A fitted model's guesses for known or invented materials (not simulated directly)

We ran ML-DFT-r2SCAN on the (0001) surface plane of SrY3N4 [R-3m] and found that its work function is 2.37 eV.

We ran ML-r2SCAN+rVV10 with HSE06 band edges on monolayer PbI2 on TiN(100) (remark: this method failed a lab check) and found that its electron barrier is -0.59 eV.

We ran ML-DFT-r2SCAN on LiCd4P3 [R-3m] and found that its static permittivity is 43.9.

When Ba4GeCl3 [R-3m] is calculated with ML-r2SCAN+rVV10, the plasma frequency is 2.03 eV.

When MgC2S2O6Cl6 [P1] is calculated with ML-DFT-HSE06, the electronic permittivity is 2.39.

When glassy Sr0.48Si0.47Ti0.05O1.32N0.13 is calculated with an ML model of a learned potential, the density is 3.61 g/cm³.

When HfVZn2 [R3m] is calculated with ML-DFT-r2SCAN, the energy of formation is -0.17 eV per atom.

When the BaSe (100) [Fm-3m]/CuInSe2 (101) [I-42d] heterojunction, fit 2 is calculated with ML-r2SCAN+rVV10 with HSE06 band edges, the valence offset (film less substrate) is -0.47 eV.